| Crystal | Space group | System | Functional | Remark | Result |
|---|---|---|---|---|---|
| Mg2ZrPt | P4/nmm | (001) surface | ML-DFT (r2SCAN) | - | surface energy σ 0.8 J m-2 |
| Sc(H$_{2}$PO$_{2}$)$_{3}$ | P$\bar{1}$, #2 | at 300 K | ML-DFT (r2SCAN) | - | phonon thermal conductivity of the isotopically pure crystal 1.6 W/(m K) |
| interface of PbTiO$_{3}$ with CaSn$_{x}$Ge$_{1-x}$O$_{3}$ (x = 0.5) on Ba$_{0.5}$Ca$_{0.5}$TiO$_{3}$(001) | - | - | an ML model of a dielectric-dependent hybrid with spin–orbit coupling | this method failed a lab check | conduction band offset E$_{c}$(second layer) − E$_{c}$(first layer) 0.4 eV |
| CaAl$_{5}$O$_{7}$F$_{3}$ | Cmc2$_{1}$, #36 | - | ML-DFT (r2SCAN) | without LO-TO splitting | maximum zone-center phonon frequency (no LO-TO splitting) 955 1/cm |
| TiMn2V2ZnCu2 | P-42m | - | ML-DFT (r2SCAN) | - | estimated bandgap energy 0.0 eV |
| monolayer MoSSe (S side down) on NbSe2 | - | - | ML-r²SCAN+rVV10 | - | unrelaxed work of adhesion 0.3 J m-2 |
| Y | P6$_{3}$/mmc, #194 | dilute solid solution of manganese | ML-DFT (r2SCAN) | - | dissolution energy from the elemental solute 0.6 eV |
| glassy Fe$_{90}$H$_{10}$ (density 2.258 g/cm³) | - | - | ML-r²SCAN+rVV10 | a learned potential made the glass | formation energy relative to the pure elements 0.2 eV per atom |